Surrogate-model predictions for known or invented materials (not first-principles results).

With ML-r2SCAN+rVV10, we obtain for the (001) facet of monoclinic K4Cu2Te2S (C2/c, #15) (from the bulk band edges) a valence band maximum below the vacuum level of 3.4 eV.
With ML-r2SCAN+U, we obtain for the (001) surface of DyFeO3 (Pnma) (from the bulk band edges) (remark: 4f levels left out) a valence band maximum below the vacuum level of 5.7 eV.
With ML-r2SCAN meta-GGA, we obtain for the (100) facet of cubic ordered BaHf0.5Ti0.5O3 (Fm-3m, #225) (from the bulk band edges) a valence band maximum below the vacuum level of 4.7 eV.
Calculations on the (100) surface of CaSO4 (Cmcm) (from the bulk band edges) with ML-r2SCAN meta-GGA yield a valence band maximum below the vacuum level of 8.0 eV.
With ML-HSE06 hybrid DFT, we obtain for the (01-12) facet of trigonal Zn32Ta15SbO72 (P3, #143) (from the bulk band edges) a valence band maximum below the vacuum level of 7.7 eV.
Calculations on the (10-10) facet of hexagonal La3AgSnSe7 (P63, #173) (from the bulk band edges) with ML-HSE06 hybrid DFT yield a valence band maximum below the vacuum level of 5.8 eV.
With ML-HSE06 hybrid DFT, we obtain for the (12-30) facet of hexagonal Pr(OH)3 (from the bulk band edges) (remark: 4f levels left out) a valence band maximum below the vacuum level of 6.4 eV.
With ML-HSE06 hybrid DFT, we obtain for the (01-1) facet of triclinic C6H34B20N2O2 (P-1, #2) (from the bulk band edges) a valence band maximum below the vacuum level of 7.2 eV.
With ML-r2SCAN meta-GGA, we obtain for the (102) facet of triclinic ordered Cs1.5Li0.5Re3AgO12 (P-1, #2) (from the bulk band edges) a valence band maximum below the vacuum level of 6.2 eV.
With ML-HSE06 hybrid DFT, we obtain for the (001) facet of orthorhombic SbVO5 (P212121, #19) (from the bulk band edges) a valence band maximum below the vacuum level of 10.5 eV.
With ML-r2SCAN+U+rVV10, we obtain for the (001) facet of monoclinic CrVF7 (P21/c, #14) (from the bulk band edges) a valence band maximum below the vacuum level of 9.0 eV.
Calculations on the (110) facet of monoclinic Sb2GeS4 (C2/m, #12) (from the bulk band edges) with ML-HSE06 hybrid DFT yield a valence band maximum below the vacuum level of 5.1 eV.